Surrogate-model predictions

- rhombohedral MnTiO3(01-12) covered by trigonal Sc2C(0001): surrogate r²SCAN+rVV10 (remark: this method failed a lab check: work of separation) interface separation energy 2.9 J/m2
- trigonal MgAl2C2(0001) covered by tetragonal ThOTe(001): surrogate r²SCAN+rVV10 interface separation energy 0.54 J/m2